Machine-learning estimates, not calculations

rutile TiO2, Ba replacing a Ti atom paired with Hf replacing a Ti atom; surrogate HSE06; defect-pair binding energy for Ba_Ti(0) + Hf_Ti(0) → Ba_Ti–Hf_Ti(0) -0.01 eV
diamond cubic Si (space group Fd-3m), single Si vacancy in the first coordination shell of Ge at a site normally held by Si; surrogate HSE06; neutral complex dissociation energy 0.43 eV
rutile GeO2 (space group P42/mnm), Sc on Ge's site next to interstitial N; estimated HSE06; binding energy (positive if they attract) (between neutral defects) 2.32 eV
monoclinic HfO2, Mg_Hf-Co_i pair; ML-HSE06 (remark: shallow levels aren't counted); transition level for +1/0 relative to the VBM 2.08 eV